amorphous Ti87Ge13 oxide | ML-r2SCAN with HSE06's shift (remark: a learned potential made the glass; this method failed a lab check) | estimated Tauc gap: 4.06 eV
(SiO₂)₀.₅₆₆(B₂O₃)₀.₁₅₇(GeO₂)₀.₂₂₉(P₂O₅)₀.₀₄₈ glass | ML-r2SCAN with HSE06's shift (remark: a learned potential made the glass; this method failed a lab check) | estimated Tauc gap: 6.24 eV